Estimates for ideal, clean interfaces

According to ML-predicted r²SCAN+rVV10, BaAg2(011)/MoB2(10-14) has a work of separation of 1.7 J/m².

According to ML-predicted r²SCAN+rVV10, Ta2Se(001)/CdBr2(0001) [4H polytype] (remark: this method failed a lab check: work of separation) has a work of separation of 0.3 J/m².